Values estimated by a neural network for real and hypothetical materials:

| Crystal | Symmetry | Case | Functional | Result |
|---|---|---|---|---|
| monoclinic ScNbO₄ | C2/c, monoclinic | (010) surface plane | an ML model of the study of adsorption in HSE06 (starting from r²SCAN's structures) | OH adsorption energy (HSE06) 2.3 eV |
| monoclinic KNaZnAs₂O₇ | P2₁/c, monoclinic | - | ML-HSE06 hybrid DFT | estimated bandgap energy 5.1 eV |